- bilayer Ta2AgF12: ML-r2SCAN+rVV10 (remark: this method failed a lab check) separation work 0.259 J/m²
- bilayer Mn2Ga2S5: ML-r2SCAN+rVV10 (remark: this method failed a lab check) separation work 0.273 J/m²
- bilayer FeOAt: ML-r2SCAN+rVV10 (remark: this method failed a lab check) separation work 0.283 J/m²
- bilayer ZrTe2: ML-r2SCAN+rVV10 (remark: this method failed a lab check) separation work 0.323 J/m²
- bilayer TaNiTe5: ML-r2SCAN+rVV10 (remark: this method failed a lab check) separation work 0.347 J/m²
- bilayer TiNbS4: ML-r2SCAN+rVV10 (remark: this method failed a lab check) separation work 0.349 J/m²
- bilayer ScPS4: ML-r2SCAN+rVV10 (remark: this method failed a lab check) separation work 0.229 J/m²
- bilayer CrTe2: ML-r2SCAN+rVV10 (remark: this method failed a lab check) separation work 0.509 J/m²
- bilayer FeC2N2Se2: ML-r2SCAN+rVV10 (remark: this method failed a lab check) separation work 0.226 J/m²
- bilayer IrPtSe4: ML-r2SCAN+rVV10 (remark: this method failed a lab check) separation work 0.513 J/m²
- bilayer MnSe3: ML-r2SCAN+rVV10 (remark: this method failed a lab check) separation work 0.368 J/m²
- bilayer RuOCl2: ML-r2SCAN+rVV10 (remark: this method failed a lab check) separation work 0.270 J/m²
- bilayer RhPS3: ML-r2SCAN+rVV10 (remark: this method failed a lab check) separation work 0.307 J/m²
- bilayer NaNbCl6: ML-r2SCAN+rVV10 (remark: this method failed a lab check) separation work 0.219 J/m²
- bilayer Cu3Se2O6Br2: ML-r2SCAN+rVV10 (remark: this method failed a lab check) separation work 0.257 J/m²
- bilayer NaAuI4: ML-r2SCAN+rVV10 (remark: this method failed a lab check) separation work 0.240 J/m²